Estimates from a network trained on simulations (not simulated directly):

[ML-r²SCAN+rVV10] amorphous La₂O₃/Ga₂O₃-doped TeO₂ (13.9 mol% La₂O₃ and 7.3 mol% Ga₂O₃) (remark: a learned potential made the glass): ΔE_form = -1.80 eV per atom
[ML-r²SCAN with HSE06 band edges] Ba₆PoO₈ (No. 225), v_Po (remark: further charges may be stable): charge-state transition level (+/0) referenced to the VBM = 0.80 eV
[ML-r²SCAN+rVV10] amorphous Si₄₂H₃₁Ti₂₇ (mass density 2.101 g cm⁻³) (remark: a learned potential made the glass): Young's modulus E = 107 GPa
[ML-r2SCAN] Be₁₅CdSi₁₆As₃₂ (No. 82), temp. 300 K: k_L (no isotope scattering) = 45 W m⁻¹ K⁻¹
[ML-r2SCAN] Sc₄CAu₂ (No. 55), (111)-oriented surface: surface energy per unit area = 1.42 J/m2
[ML-r2SCAN] fcc Al, Ti in dilute solid solution: enthalpy of dissolution of the solute from its elemental form = -1.15 eV
[ML-RPBE] Hf-Ni-Cu compound Hf₂NiCu₃ (No. 99), (210)-oriented surface: E_ad of O using RPBE = -2.10 eV
[ML-HSE06+SOC] CdS₀.₃₁₂₅Se₀.₆₈₇₅/Zn₀.₄₃₇₅Cd₀.₅₆₂₅Se₀.₁₈₇₅Te₀.₈₁₂₅ interface, strained to InP (001) (remark: this method failed a lab check): valence band lineup (CdS₀.₃₁₂₅Se₀.₆₈₇₅ measured from Zn₀.₄₃₇₅Cd₀.₅₆₂₅Se₀.₁₈₇₅Te₀.₈₁₂₅) = -1.02 eV
[ML-r2SCAN] Mg₃SiO (No. 15), (011)-oriented surface, from the bulk band edges: IP = 3.46 eV
[ML-r2SCAN] CoRh₂Te₄ (cobalt rhodium telluride) (No. 12), (001)-oriented surface: work function φ = 4.78 eV
[ML-r2SCAN] MgScAlS4 (Imma), at 300 K: k_L (no isotope scattering) = 11.2 W m⁻¹ K⁻¹
[ML-r²SCAN+rVV10] (NH4)2CuI4·2H2O (P42/mnm): hole effective mass = 1.61 m₀
[ML-r2SCAN] Ba₃InRu₂O₉ (barium indium ruthenium oxide) (No. 194): predicted bandgap energy = 0.53 eV
[ML-r²SCAN with HSE06 band edges] AgZn/3C-SiC(100) Schottky contact (remark: this method failed a lab check): n-type SBH = 0.48 eV
[ML-r2SCAN] La2(SeO3)3 (Pnma): low-frequency dielectric constant = 12.2
[ML-r2SCAN] amorphous SiO₂/HfO₂ with a dipole layer of Ga oxide (10.9×10¹⁴ cations/cm²) (remark: a learned potential made the glass; this method failed a lab check; the HfO2 is largely crystalline): threshold-voltage change (ΔV_TH) = 0.134 V